Sc₄SiTe₂S [P2/m]
functional: ML-hybrid DFT (HSE06)
estimated energy gap: 0.00 eV

Sc2S3O12 [Pbcn], S and Sc on each other's sites, charge: 0
functional: ML-DFT (r2SCAN)
formation energy of a close antisite pair: 5.08 eV

AlMgF₅(101) slab [Immm], from the bulk band edges
functional: ML-hybrid DFT (HSE06)
ionisation energy: 11.01 eV

V₅TiC₆(010) slab [C2/m]
functional: ML-DFT (r2SCAN)
electron work function: 3.98 eV

CdHg₃Ca₂O₆ [P6₃/mcm]
functional: ML-DFT (r2SCAN)
remark: without LO-TO splitting
highest optical phonon frequency at Γ: 675 1/cm

ScBO₃ [Cmcm], V_{B} (q = 0) defect, B-rich
functional: ML-DFT (r2SCAN)
ΔEf: 9.80 eV

MoIr on ZnO (0001)
functional: ML-r²SCAN with HSE06 band edges
remark: this method failed a lab check
n-type Schottky barrier height: 0.44 eV

crystalline V₃NbC₄/amorphous HfO₂
functional: ML-DFT (r2SCAN)
remark: a learned potential made the glass
work of separation W_sep without relaxation: 1.29 J m⁻²

RuLi₂Na₃O₆(201̄) slab [C2/m]
functional: ML-DFT (r2SCAN)
electron work function: 4.08 eV

Ta₂Bi₂SrO₉ [Cmc2₁], Bi_{Ta} defect, in the growth that favours it most
functional: ML-r²SCAN with HSE06 band edges
remark: further charges may be stable
formation energy ΔEf with the Fermi level at the center of the bandgap: 1.00 eV

TlInF4 [C2/c]
functional: ML-DFT (r2SCAN)
high-frequency dielectric constant ε∞: 2.88

Zn₂Ge₂AsP₃ [C2]
functional: ML-G0W0 with spin-orbit coupling
estimated energy gap: 1.79 eV

Co3Pt [Pm-3m], Co migration by the vacancy mechanism, path: the easiest
functional: ML-r²SCAN on a learned potential's paths
E_mig: 0.94 eV

GaSb/GaAs interface on GaAs(001)
functional: ML-HSE06 with spin–orbit coupling
remark: this method failed a lab check
CBO (second layer relative to the first layer): -0.17 eV

Pm-3m ThTe(110) on I-42d MgGeAs2(001)
functional: ML-r²SCAN+rVV10 with HSE06 band edges
remark: this method failed a lab check
n-type Schottky barrier height: 0.79 eV

4H SiC (101̄0) covered by cubic KBr (100)
functional: ML-r²SCAN+rVV10 with HSE06 band edges
VBO (film relative to the substrate): -1.89 eV

La₃AsP₂ [C2/c]
functional: ML-r²SCAN+rVV10
formation energy: -1.81 eV atom⁻¹

Mo₃Te₄Se₂ [P1̄]
functional: ML-r²SCAN+rVV10
B0: 39.1 GPa

Hf₂₆.₇Al₅.₁Zr₂.₄O₆₅.₈ glass
functional: ML-DFT (r2SCAN)
remark: a learned potential made the glass
static dielectric constant ε0: 18.1

Si–Al–O–N glass (31.5 at.% Si, 7.4 at.% Al, 34.8 at.% O and 26.3 at.% N)
functional: ML-DFT (r2SCAN)
remark: a learned potential made the glass
static dielectric constant ε0: 6.60

stack with a mixed oxide of lutetium (75%) and tellurium (25%) between amorphous SiO₂ and amorphous HfO₂
functional: ML-DFT (r2SCAN)
remark: a learned potential made the glass; this method failed a lab check; the HfO2 is largely crystalline
Vt shift: -0.321 V

4H-SiC with an amorphous Sc₂Sn₂O₇ overlayer
functional: ML-r²SCAN with hybrid band edges
remark: a learned potential made the glass; this method failed a lab check
electron injection barrier: -0.89 eV

WCu₄Li₂₄O₂₆ [C2/m]
functional: ML-r²SCANh
formation energy: -1.68 eV atom⁻¹

MoSrO₄ [I4₁/a]
functional: ML-r²SCANh
remark: without LO-TO splitting
highest optical phonon frequency at Γ: 922 1/cm